Machine-learning estimates, not calculations

compound  method  remark  ideal work of separation [J/m2]
P63/mmc Co(0001) on I-42d SiO2(110)  estimated r2SCAN+rVV10  this method failed a lab check: work of separation  1.77
Pnma PtSi(011)/Ccce AuSn4(001) interface  estimated r2SCAN+rVV10  -  1.77
Fd-3m Bi2Ir2O7(111)/P-3m1 SrZn2P2(0001) interface  estimated r2SCAN+rVV10  this method failed a lab check: work of separation  1.5
R-3c CaCO3(0001)/P-3m1 Sm2O2S(0001) interface  estimated r2SCAN+rVV10  -  0.92
P63/mmc Mo2GaC(0001)/P-62m SrP(10-10) interface  estimated r2SCAN+rVV10  this method failed a lab check: work of separation  2.96
Pa-3 MgTe2(110)/Fm-3m YN(100) interface  estimated r2SCAN+rVV10  -  0.91
P4/mmm TiAl(001) on R-3m RbTbS2(10-14)  estimated r2SCAN+rVV10  this method failed a lab check: work of separation  1.8
P-3m1 BaMg2As2(0001)/R-3m Sb2Te3(0001) interface  estimated r2SCAN+rVV10  -  0.55
Fm-3m Th(100)/Pm-3m ZrRu(110) interface  estimated r2SCAN+rVV10  -  3.05
P42/nmc ZrO2(001)/Fd-3m MgSc2S4(110) interface  estimated r2SCAN+rVV10  -  1.43
Im-3m W(100)/I-42d ZnSnSb2(100) interface  estimated r2SCAN+rVV10  this method failed a lab check: work of separation  2.66
Im-3m Li(100)/F-43m VFeSb(110) interface  estimated r2SCAN+rVV10  this method failed a lab check: work of separation  1.93